These calculated values have been blurred a little, so none is exact

As migration by the interstitial mechanism in Al2O3 (space group R-3c) (corundum, charge +5) was studied in approximate HSE06 (remark: r2SCAN's barrier changed by +0.56 eV from the smaller supercell to the larger, so it may not be converged in the cell's size), where its ΔEm for 3D migration equals 3.98 eV.
Ca on Hf's site next to Y on Hf's site in monoclinic HfO2 (space group P21/c) was studied in approximate HSE06 (remark: the host may rearrange around Ca_Hf–Y_Hf(0); the host may rearrange around Ca_Hf–Y_Hf(-1)), where its (0/-) thermodynamic transition level above the valence band edge equals 0.69 eV.
Interstitial magnesium diffusion in wurtzite gallium nitride (+2 charge state) was studied in approximate HSE06, where its ΔEm for 3D migration equals 2.61 eV.